Machine-learning estimates, not calculations

Task: estimate the ML-estimated HSE06 result for the nearest-neighbour pair of the Hf_O substitutional defect and H at an interstitial site in monoclinic HfO2 (remark: shallow levels aren't counted).
Answer: location of ε(-2/-3) above the valence band edge 5.52 eV

Task: estimate the ML-predicted HSE06 result for S at a site normally held by O and an interstitial N atom side by side in β-Ga2O3 (remark: shallow levels aren't counted).
Answer: 0/-1 level relative to the VBM 2.76 eV

Q: What does ML-estimated HSE06 give for a complex of an O_Si substitution and interstitial K in α-quartz SiO2 (remark: shallow levels aren't counted)?
A: The transition level above valence band (+1/0) is 3.35 eV.

Task: estimate the ML-HSE06 result for a Mn atom at an interstitial site beside a Li_Al substitution in wurtzite AlN (P63mc) (remark: shallow levels aren't counted).
Answer: transition level above valence band (+1/0) 1.64 eV